Learned estimates of DFT results for possibly hypothetical materials (not simulated directly):

[ML-r2SCAN+rVV10] Gd₂O₈Sr₅ (No. 139), (1 0 3) slab: valence band maximum below the vacuum level = 3.50 eV
[ML-r²SCAN] MgO₂Pr₂Se₂ (No. 115): high-frequency dielectric constant = 5.31
[ML-r²SCAN] Cs4Bi3O2F15 (Pmm2): effective mass of a hole (m*h) = 20.2 mₑ
[ML-r2SCAN+rVV10] AgSbSe₃Sn (No. 11): average lattice thermal conductivity κL at room temperature without isotope scattering (Boltzmann transport equation, r2SCAN) = 0.63 W/(m K)
[ML-HSE06] Ba6Hg16Te7Se15 (P-1): high-frequency dielectric constant = 7.97
[ML-r2SCAN+rVV10] Ta₄N₅(001) on top of InGaO₃(11-20) (remark: this method failed a lab check): work per unit area to separate the interface into two free surfaces = 2.36 J/m^2
[ML-r2SCAN+U] Al₂O₆Te (No. 60), neutral oxygen-site vacancy, O-rich: formation energy E_f = 3.23 eV
[ML-r²SCAN] NiZrAlSi metallic glass (atomic ratio Ni:Zr:Al:Si = 48:18:10:24) (remark: a learned potential made the glass; the modulus is about 15% above a fully relaxed glass's): elastic modulus = 143 GPa
[ML-r²SCAN] Ba₄LaO₄ (No. 87): K0 = 49.5 GPa
[ML-r²SCAN] Hf2RhAl3 (P63/mmc), (21-30) surface: E_surf = 2.00 J/m^2
[ML-r²SCAN] amorphous H65Si20Al15 oxide (remark: a learned potential made the glass): static relative permittivity εr = 4.98
[ML-BEEF-vdW, on RPBE's structures] CInV₂ (No. 194), (0001) slab: ΔE_ads of H* (DFT, BEEF-vdW) = -0.99 eV
[ML-r²SCAN] Cu₂O₄Se (No. 14): static dielectric constant ε0 = 7.7
[ML-r²SCAN] La₂MgPd₃Sb₄ (No. 115): estimated VBM–CBM gap = 0.00 eV
[ML-r2SCAN with hybrid band edges] gallium phosphide with an a-Hf₀.₆Y₀.₄O₁.₅₄N₀.₁₇ overlayer (remark: a learned potential made the glass; this method failed a lab check): conduction band offset (Hf₀.₆Y₀.₄O₁.₅₄N₀.₁₇ relative to GaP) = 1.28 eV
[ML-r²SCAN] (In,Ga)Ox-inserted amorphous SiO₂/HfO₂ (inserted cations: 75% In, 25% Ga) (remark: a learned potential made the glass; this method failed a lab check; the HfO2 is largely crystalline): gate threshold voltage shift = -0.109 V